potassium tantalate–Sr0.5Pb0.5ZrO3 heterointerface, (001) orientation, at the in-plane lattice constant of PbZrO3 / an ML model of a dielectric-dependent hybrid+SOC (remark: this method failed a lab check) / Ev(first layer) - Ev(second layer): -0.67 eV
β-Al0.75In0.5Ga0.75O3–β-Al1.25Ga0.75O3 heterointerface, (001) orientation, at the in-plane lattice constant of β-Ga2O3 / an ML model of a dielectric-dependent hybrid+SOC (remark: this method failed a lab check) / Ev(first layer) - Ev(second layer): 0.33 eV
Sr0.5Pb0.5TiO3–Ba0.5Sr0.5TiO3 heterointerface, (001) orientation, at the in-plane lattice constant of NaSbO3 / an ML model of a dielectric-dependent hybrid+SOC (remark: this method failed a lab check) / Ev(first layer) - Ev(second layer): 0.99 eV
Ba0.5Sr0.5HfO3/KNb0.25Sb0.75O3 on NaTa0.5Sb0.5O3(001) / an ML model of a dielectric-dependent hybrid+SOC (remark: this method failed a lab check) / Ev(first layer) - Ev(second layer): 0.50 eV